{"formula": "AgAl2AsSe2", "sg": "#2", "case": "selenium vacancy, under the most favorable growth conditions for the defect", "xc": "ML-r²SCAN+rVV10 with HSE06 band edges", "remark": "further charges may be stable", "formation energy in the +2 charge state with the Fermi level at the valence band maximum [eV]": 1.46}